Calculated results with some random noise added

Ta replacing Hf (Ta_Hf) in HfO2 (hafnium oxide) (space group Pca21, No. 29) was studied in approximate HSE, where its (0/+) CTL above the VBM equals 4.56 eV.

Within approximate HSE, the N–vacancy complex (N_O–V_O) in C-type scandium oxide is found to have a (+/2+) CTL above the VBM of 1.71 eV.